Machine-learning estimates for materials that may not exist (not simulated directly)

With ML-DFT (r2SCAN), we obtain for monoclinic K2SnSi3As6 [C2/c] (absolute temperature 300 K) an isotopically pure lattice thermal conductivity of 1.0 W/(m K).